# Properties predicted by machine learning for materials that may not exist

Task: estimate the ML-r²SCAN+rVV10 with HSE06 band edges result for Ir(111) deposited on Sr-terminated orthorhombic perovskite-type SrSnO₃(010).
Answer: n-type SBH 0.92 eV

Task: estimate the ML-r²SCAN+rVV10 with HSE06 band edges result for CuAu(101) deposited on TiO2-terminated cubic perovskite-type BaTiO₃(001).
Answer: n-type SBH 0.13 eV

Task: estimate the ML-r²SCAN+rVV10 with HSE06 band edges result for Al(001) deposited on X1 oxyorthosilicate-type La₂SiO₅(−101).
Answer: n-type SBH 2.15 eV

Task: estimate the ML-r²SCAN+rVV10 with HSE06 band edges result for W(110) deposited on calcite-type CaCO₃(10−14).
Answer: n-type SBH 3.24 eV

Q: What does ML-r²SCAN+rVV10 with HSE06 band edges give for CuZn(110) deposited on GeO₂(0001) (quartz type)?
A: The n-type SBH is 0.50 eV.

Q: What does ML-r²SCAN+rVV10 with HSE06 band edges give for Mg(0001) on ZnO(11−20) (wurtzite structure)?
A: The n-type SBH is -0.30 eV.

Q: What does ML-r²SCAN+rVV10 with HSE06 band edges give for Ti(0001) deposited on ZrO₂(−111) (baddeleyite type)?
A: The n-type SBH is 1.03 eV.

Q: What does ML-r²SCAN+rVV10 with HSE06 band edges give for Ir(111) deposited on spinel-type MgGa₂O₄(001)?
A: The n-type SBH is 2.08 eV.